Estimates, from a fitted model

# ML-estimated band gap [eV]; ML-estimated high-frequency permittivity; ML-estimated coefficient of thermal conductivity [W/(m K)]; ML-estimated θ_D [K]
Tl6Cd8ReS16Cl6 = 2.01 5.5 0.55 170
CsPbI0.66Br2.34 = 2.27 4.3 0.235 120
Cd0.99Bi0.01O [Fm-3m] = 2.44 5.3 6.9 340
FeBiSe3S0.45O8.55 = 2.55 4.1 1.48 280
Ba3Ti2O5F4 = 3.60 3.7 1.89 340
Hf0.19Zr0.81Se2 = 1.01 10 3.84 210
Ag2GeP2 = 0.88 15 1.84 240
Co0.65Mn0.35Cr2O4 = 2.64 4.9 6.7 570
K2EuGeSe4 = 2.10 4.7 1.01 180
CdCr2S3.9Se0.1 = 1.60 7.3 3.91 300
Ba1.7Sr0.3CdSb2 = 0.66 11 0.74 190
EuCu2SiO4 = 2.31 4.3 2.33 360
Cu2SnTe2.03S0.97 = 0.54 13 1.50 220
TiAsIr = 1.55 15 10.7 320
Rb2Te0.4Sn0.6Cl6 = 2.85 3.0 0.477 160
Na3CaAsCO7 = 5.05 2.5 1.40 410
CaSc0.9Y0.1CuS3 [Cmcm, #63] = 2.19 6.7 1.83 360
Ba0.98La0.02SnO3 = 3.40 4.2 8.0 510
GdBiS2O9 = 4.80 3.5 1.61 340
BeC3H10N2Te = 3.10 3.1 2.33 280
Na3Sr2Ga7Te14 = 1.30 7.8 0.70 160
K5S2Se9Tm3Zn4 = 2.58 5.0 1.21 210
Ga2O2.92S0.08 = 4.79 3.6 8.2 550
Gd2Cr2PbS7 = 1.14 9 0.97 280